Surrogate-model predictions

compound & space group & case & functional & result \\
\hline
GaAs & F-43m & Cr interstitial in the +3 charge state, zinc-blende & ML-predicted HSE06 & kinetic barrier to long-range diffusion 1.35 eV \\
4H-SiC & - & +4 state of Sn in interstitial configuration & estimated r2SCAN & long-range migration barrier 3.5 eV \\
HfO2 & Pca21 & interstitially diffusing N, q = -1, polar orthorhombic & ML-predicted r2SCAN & long-range migration barrier 0.93 eV \\
β-Ga2O3 & - & -1 state of interstitial Sb & ML-r2SCAN & migration barrier 0.47 eV \\
GaP & F-43m & Mo migration by the vacancy mechanism, zinc-blende, on Ga's site, paired with a vacancy of Ga, charge -2 & estimated r2SCAN & long-range migration barrier 2.34 eV \\
AlN & P63mc & Hf interstitial with charge 0, wurtzite & ML-estimated r2SCAN & diffusion barrier 1.71 eV \\
GeO2 & P42/mnm & Ca migration by the interstitial mechanism, rutile, charge +2 & surrogate r2SCAN & energy barrier for diffusion (excluding formation) 0.45 eV \\
α-Al2O3 & - & substitutional Br on the O sublattice diffusing with a O vacancy carrying total charge +1 & ML-predicted r2SCAN & long-range migration barrier 4.69 eV \\
Si & - & Au on interstitial sites in the -1 charge state, diamond-cubic & surrogate r2SCAN & activation energy for migration 0.54 eV \\
rhombohedral LaAlO3 & - & +1 state of W_int & estimated HSE06 & kinetic barrier to long-range diffusion 1.72 eV \\
tetragonal SrTiO3 & - & F on interstitial sites in charge state +1 & ML-predicted HSE06 & long-range migration barrier 2.14 eV \\
Ge & Fd-3m & Ru interstitial with charge +3, diamond-cubic & ML-estimated r2SCAN & migration enthalpy 0.98 eV \\
Si3N4 & - & Cr on interstitial sites with charge +3, β-phase & estimated HSE06 & diffusion barrier 0.6 eV \\
tetragonal ZrO2 & - & Mg(i) with charge +2 & estimated HSE06 & energy barrier for diffusion (excluding formation) 2.07 eV \\
Y3Al5O12 & Ia-3d & B(i) [-1], garnet & ML-r2SCAN & energy barrier for diffusion (excluding formation) 1.2 eV \\
Cu2O & - & Co in interstitial configuration [+1], cuprite & ML-r2SCAN & migration barrier 0.67 eV \\
TiO2 & P42/mnm & palladium migration by the interstitial mechanism, rutile, charge +3 & ML-HSE06 & migration barrier 1.09 eV \\
ZnTe & F-43m & W_i with charge +2, zinc-blende & ML-HSE06 & migration barrier 1.16 eV \\
rutile SnO2 & - & Pd(i) in the +3 charge state & ML-estimated HSE06 & migration energy 0.79 eV \\
zinc-blende BAs & - & Ni atom at an interstitial site with charge +1 & ML-predicted r2SCAN & migration barrier 1.1 eV \\
zinc-blende CdTe & - & Ti substituting Cd and migrating via a Cd vacancy in the -2 charge state & estimated r2SCAN & migration barrier 1.36 eV \\
MgO & Fm-3m & Cl migration by the interstitial mechanism, rock-salt, charge -1 & estimated HSE06 & diffusion barrier 1.43 eV \\
WS2 & P63/mmc & Cl migration by the interstitial mechanism, bulk 2H, charge -1 & estimated r2SCAN & energy barrier for diffusion (excluding formation) 1.02 eV \\
rhombohedral YOF & - & diffusing Bi interstitials in the -1 charge state & ML-r2SCAN & migration barrier 1.34 eV \\
AlAs & F-43m & P_As with a neighbouring V_As in the -1 charge state, zinc-blende & estimated r2SCAN & energy barrier for diffusion (excluding formation) 2.51 eV \\
CaF2 & - & Ga interstitial carrying total charge +3, fluorite-type & ML-estimated r2SCAN & migration enthalpy 1.96 eV \\
bixbyite In2O3 & - & interstitial N atom carrying total charge -3 & ML-predicted r2SCAN & long-range migration barrier 2 eV \\
GaSb & F-43m & migration of interstitial ruthenium, zinc-blende, charge +2 & ML-estimated HSE06 & long-range migration barrier 1.12 eV \\
InGaAs2 & - & interstitial Cd in the +2 charge state, ordered zinc-blende & surrogate HSE06 & rate-limiting migration barrier 0.52 eV \\
C & - & Cl_C + V_C complex with charge -1, diamond-cubic & ML-estimated r2SCAN & migration energy 7.06 eV \\
SiO2 & - & mobile interstitial Fe [0], α-quartz & ML-predicted HSE06 & migration barrier 0.28 eV \\